LiGa2SnBSe3 (space group P-1) / ML-G0W0 with spin-orbit coupling / estimated band gap Eg: 1.38 eV